Estimates, from a fitted model

For each compound: ML-estimated workfunction [eV]; ML-estimated Debye temperature Θ_D [K]; ML-estimated volume per atom [Å³]; ML-estimated total thermal conductivity [W/mK]; ML-estimated formation enthalpy [eV/atom]
Bi1.69Sb0.31Te1.85Se1.15 (R-3m): 5.08 169 31.6 0.8 -0.21
KFeSb: 2.42 207 27.3 4.0 -0.27
Te$_{4}$As$_{2}$Sn: 4.96 186 28.9 0.8 -0.15
ErSi2: 4.15 330 17.62 28 -0.56
Sn$_{2}$Se$_{3}$O: 5.16 190 23.9 2.3 -0.69
BSbC$_{48}$Cl$_{40}$: 5.18 183 19.18 2.4 -0.07
ZrH$_{6}$CBr$_{3}$N: 4.84 198 15.77 1.3 -0.74
Cd$_{0.92}$Mg$_{0.08}$Te: 5.01 159 33.3 2.3 -0.55